Surrogate-model predictions for materials that may not exist (not calculations):

| Formula | Space group | Case | Functional | Remark | Result |
|---|---|---|---|---|---|
| Rh3CuZn4 | I4/mmm | (100) face | an ML model of the study of adsorption in HSE06+D4 (starting from r2SCAN's structures) | - | H* adsorption energy ΔE_ads (hybrid DFT, HSE06+D4) -0.69 eV |
| ZnAs | Pbca | C dopant on an As site (C_As) | ML-r2SCAN with HSE06 band edges | further charges may be stable | (0/-1) defect level above the top of the valence band 0.00 eV |
| LuSc2P2S | Immm | (103) surface | ML-GGA-PBEsol | - | vacuum work function 3.42 eV |
| PdW gate on a-HfSiO4 | - | - | ML-r²SCAN | a learned potential made the glass; this method failed a lab check | effective work function 4.56 eV |
| a-Bi2O3–Ta2O5 (51 mol% Bi2O3, 49 mol% Ta2O5) | - | - | ML-r²SCAN | a learned potential made the glass | static relative permittivity 25.6 |
| a-Sn23Ag10Si24S43 (at.%) | - | - | ML-r²SCAN | a learned potential made the glass | static relative permittivity 17.2 |
| Na2GaAlS4 | I-42m | S migration by the vacancy mechanism, charge: -2, path: the easiest | ML-HSE06 on a learned potential's paths | - | activation barrier for hopping 0.71 eV |
| MgAl2HfN4 | R-3m | - | ML-HSE | - | predicted VBM–CBM gap 2.71 eV |
| Hf2Sc5Si2SnS4 | Cmcm | - | ML-r²SCAN | - | predicted VBM–CBM gap 0.00 eV |
| amorphous Si65Sc35 oxide | - | - | ML-HSE | a learned potential made the glass | predicted E_g including tail states 5.61 eV |
| TiRuF6 | R-3 | - | ML-HSE | - | predicted VBM–CBM gap 2.06 eV |
| SrCaPbBr6 | P-1 | - | ML-r2SCAN+rVV10 | - | predicted VBM–CBM gap 4.17 eV |
| monolayer BiOI on RhTe2 | - | - | ML-r2SCAN+rVV10 with HSE06 band edges | this method failed a lab check | n-SBH 0.19 eV |
| CsInO | Cmce | (130) face | ML-r2SCAN+rVV10 | - | specific surface energy 0.32 J m⁻² |
| a-In42Ge6Te52 (at.%) | - | - | ML-r2SCAN+rVV10 | a learned potential made the glass | mass per unit volume 5.81 g/cm3 |
| a-Si54Te17Se29 (at.%) | - | - | ML-r2SCAN+rVV10 | a learned potential made the glass | mass per unit volume 3.49 g/cm3 |